Learned estimates of DFT results for real and hypothetical materials (not calculations).

Formula & Space group & Theory & Lattice vibrational free energy at 298 K [meV per atom] \\
\hline
cesium potassium hafnium oxide CsKHfO3 & Cmcm & ML-r2SCAN & -2 \\
Ca2As2P2SeS & P2_12_12 & ML-r2SCAN+rVV10 & -14 \\
Mg3Zn4CdS8 & Pmc21 & ML-r2SCAN & -3 \\
Cr3SnMo5N4O & Cm & ML-r2SCAN & 28 \\
Ba2GeO4 & P1 & ML-r2SCAN & 9 \\
Ba7Sc(BeO3)6 & P4/mmm & ML-r2SCAN & 32 \\
Ce2CN & R32 & ML-r2SCAN & -2 \\
CdCu2GeTe4 & I4_1/a & ML-r2SCAN+rVV10 & -52 \\
gallium tungsten telluride GaW3Te3 & P4_2/mcm & ML-r2SCAN+rVV10 & -41 \\
FrCeF4 & Pnma & ML-r2SCAN+U & -18 \\
AgFeS2O8 & C2/m & ML-r2SCAN+U & 57 \\
calcium magnesium tin antimonide CaMgSnSb2 & Cmc2_1 & ML-r2SCAN+rVV10 & -49 \\